Machine-learning estimates, not calculations

Formula; Method; Remark; Work of separation [J/m²]
Pm-3m NiAl(110) deposited on Pm-3m KMgH3(110); ML-predicted r2SCAN+rVV10; this method failed a lab check: work of separation; 1.31
I4/mmm SrGa4(101) deposited on Pnma SrNbO3(010); ML-predicted r2SCAN+rVV10; -; 1.41
P6/mmm NdGa2(10-12) deposited on Pnma LaAsTe(101); ML-predicted r2SCAN+rVV10; this method failed a lab check: work of separation; 1.28
P63/mmc Re(10-11) deposited on P63/mmc Zr2InN(10-10); ML-predicted r2SCAN+rVV10; -; 2.53
Im-3m Na(110) deposited on Cmc21 Bi2GeO5(100); ML-predicted r2SCAN+rVV10; this method failed a lab check: work of separation; 1.28
P4132 Ta3Al2C(110) deposited on R-3m LiPb(01-12); ML-predicted r2SCAN+rVV10; -; 2
Fm-3m TaC(100) on Fm-3m Ir(110); ML-predicted r2SCAN+rVV10; -; 3.94
R-3m B6As(01-12) deposited on P-3m1 Hf2N2S(0001); ML-predicted r2SCAN+rVV10; -; 1.96
Rh(001)/MoC(10−11) interface; ML-predicted r2SCAN+rVV10; this method has passed no lab check, and failed one on pairs that react; 5.21
Pm-3m FeNi3(100) deposited on Pm-3m Fe4N(100); ML-predicted r2SCAN+rVV10; -; 5.83
Ca(001)/Ta-terminated TaB2(0001) interface; ML-predicted r2SCAN+rVV10; this method has passed no lab check, and failed one on pairs that react; 2.06
P4/mmm MnAl(001) deposited on Fm-3m MgO(100); ML-predicted r2SCAN+rVV10; this method failed a lab check: work of separation; 0.97
F-43m TiPtSn(110) deposited on F-43m AlP(110); ML-predicted r2SCAN+rVV10; -; 1.76
Pm-3m MgPd(100) deposited on P6/mmm CoSn(0001); ML-predicted r2SCAN+rVV10; -; 3.04
P4/mmm CoPt(101) deposited on Fm-3m Li2Se(111); ML-predicted r2SCAN+rVV10; this method failed a lab check: work of separation; 0.82
R-3m LiPb(11-20) deposited on P-6m2 TaN(10-10); ML-predicted r2SCAN+rVV10; -; 1.22
P63/mmc Tc(10-11) deposited on P63/mmc Pt2B(0001); ML-predicted r2SCAN+rVV10; -; 4.66
P63/mcm Hf5Ge3(10-10) on P31c Si3N4(10-10); ML-predicted r2SCAN+rVV10; this method failed a lab check: work of separation; 3.85
Fd-3m Ti2C(100) deposited on F-43m InP(100); ML-predicted r2SCAN+rVV10; this method failed a lab check: work of separation; 3.08
Im-3m Li(111) deposited on Pm-3m Ni3Ge(110); ML-predicted r2SCAN+rVV10; -; 2.72
P6222 NbSi2(0001) deposited on Pm-3m ZrRh3(111); ML-predicted r2SCAN+rVV10; -; 4.99
Fd-3m YPt2(110) deposited on F-43m NbRuSb(110); ML-predicted r2SCAN+rVV10; this method failed a lab check: work of separation; 2.82
Ccce AuSn4(001) deposited on P42/mnm GeO2(110); ML-predicted r2SCAN+rVV10; this method failed a lab check: work of separation; 0.74
Im-3m Na(110) deposited on Pm-3m TmIn3(100); ML-predicted r2SCAN+rVV10; -; 1.1